## Y3ScRu4 (space group Pn-3)
ML-r2SCAN meta-GGA results
predicted band gap: 0.00 eV

## Cu5Te6 (space group C2/m), (110) face
ML-r2SCAN+rVV10 results
work function Φ: 5.00 eV

## amorphous Mo64Sc36 oxide
ML-r2SCAN+rVV10 results
remark: a learned potential made the glass
ΔE_form: -2.75 eV/atom

## BaHf2N3 (space group P-3m1), (10-10) surface
ML-r2SCAN meta-GGA results
work function Φ: 2.35 eV

## P63/mmc Ru(0001) on Fm-3m SrO(100)
ML-r2SCAN+rVV10 with HSE06 band edges results
remark: this method failed a lab check
φBn: 2.15 eV

## Ca2N contact to 1L-InSe
ML-r2SCAN+rVV10 results
unrelaxed separation energy per unit area: 2.38 J m-2

## Sb2Se3(100) (Pnma)/ZrSiO4(110) (I41/amd) interface
ML-r2SCAN+rVV10 with HSE06 band edges results
ΔEv (Sb2Se3 relative to ZrSiO4): 3.45 eV

## TaPd3/InAs(100) interface
ML-r2SCAN meta-GGA results
interface energy per unit area: 0.60 J m-2

## OCo (space group Pm-3m), (221) face
ML-r2SCAN meta-GGA results
surface energy: 1.07 J m-2

## Ba6HfO8 (space group Fm-3m), evaluated at temperature T = 300 K
ML-r2SCAN meta-GGA results
phonon thermal conductivity of the isotopically pure crystal: 1.79 W m⁻¹ K⁻¹

## ScTi2N2 (space group R-3m), (01-18) face
ML-r2SCAN meta-GGA results
work function Φ: 2.97 eV

## VIrFe2O6 (space group R3), at 300 K
ML-r2SCAN+U results
phonon thermal conductivity of the isotopically pure crystal: 8.5 W m⁻¹ K⁻¹

## amorphous Mg0.8Sc0.2O1.1 on InGaAs2
ML-r2SCAN with hybrid band edges results
remark: a learned potential made the glass; this method failed a lab check
ΔEc (Mg0.8Sc0.2O1.1 relative to InGaAs2): 2.48 eV

## Rb4H3Pb6I25 (space group I41/amd)
ML-HSE06 hybrid DFT results
predicted band gap: 2.45 eV

## Ca4MgSn3 (space group I4/mcm)
ML-r2SCAN meta-GGA results
B0: 39.3 GPa

## ZnO-GeO2-Ga2O3-Al2O3 glass (molar ratio 56.1:38.1:3.7:2.1)
ML-r2SCAN meta-GGA results
remark: a learned potential made the glass
εs: 10.8

## BaIn3Sn (space group Pbcn)
ML-r2SCAN meta-GGA results
modulus of elasticity in shear: 13.9 GPa

## K2LiTe (space group R3m), (0001) face
ML-r2SCAN+rVV10 results
work function Φ: 2.53 eV

## Cs3Mo4O4(PO4)3 (space group P1), evaluated at temperature T = 300 K
ML-r2SCAN+U results
phonon thermal conductivity of the isotopically pure crystal: 0.91 W m⁻¹ K⁻¹

## HfRuRhGe (space group I-4m2), (104) face
ML-r2SCAN meta-GGA results
work function Φ: 4.10 eV

## NiTa/a-HfO2 gate stack, interfacial oxygen 4.5 nm⁻²
ML-r2SCAN meta-GGA results
remark: a learned potential made the glass; this method failed a lab check
WF_eff: 4.21 eV

## PdSc3(BO3)4 (space group R32)
ML-HSE06 hybrid DFT results
predicted band gap: 1.68 eV

## Hf3MgN (space group Cmcm)
ML-r2SCAN meta-GGA results
E_f: -0.75 eV/atom

## CuPdS6 (space group P-1)
ML-r2SCAN+rVV10 results
B0: 35.7 GPa